{"compound": "CoNb3N", "space_group": "#63", "system": "N vacancy diffusion, path: the easiest", "method": "ML-r²SCAN on a learned potential's paths", "migration barrier [eV]": 2.70}
{"compound": "Ti3Zn3C", "space_group": "Fd-3m", "system": "Zn migration by the vacancy mechanism, path: the easiest", "method": "ML-r²SCAN on a learned potential's paths", "migration barrier [eV]": 0.67}